formula; space group; case; method; remark; result
Al0.9375In0.0625As/Al0.5625Ga0.4375As0.8125Sb0.1875 heterojunction grown on In0.8125Al0.1875P(001); -; -; ML-HSE06 with spin–orbit coupling; this method failed a lab check; conduction band lineup (second layer measured from the first layer) 0.21 eV
ReSi3P3; Pm; vacant Si site, in the growth that favours it most; ML-r²SCAN with HSE06 band edges; further charges may be stable; defect formation energy at mid-gap 2.59 eV
Li2Ba6Sn16O39; C2/m; -; ML-r²SCANh; -; high-frequency dielectric constant 3.38
AuZn2; Fm-3m; -; ML-PBEsol with spin–orbit coupling; -; electron-phonon resistivity at 300 K 8.4 uOhm cm
RaSr2Zn3S3O3; Cmcm; -; ML-r²SCANh; -; low-frequency dielectric constant 14.0
non-crystalline Nb25.8Ti3.2O71; -; -; ML-r²SCAN with HSE06's shift; "a learned potential made the glass; this method failed a lab check"; predicted optical band gap (Tauc) 4.13 eV
CaHf4In3Ga3N12; P1; interstitial N; ML-DFT-HSE06; further charges may be stable; (+/0) charge transition level above the VBM 1.14 eV
non-crystalline Ta22.8Al8O69.1; -; -; ML-DFT-r2SCAN; a learned potential made the glass; zero-frequency dielectric constant 14.6